Surrogate-model predictions for known or invented materials:

Formula; Space group; Theory; Mean longitudinal optical phonon energy [meV]
Al2TiO5 (aluminum titanium oxide); Pnnm; ML-DFT-r2SCAN; 89.2
CaSi3O7; Pnma; ML-DFT-r2SCAN; 71.9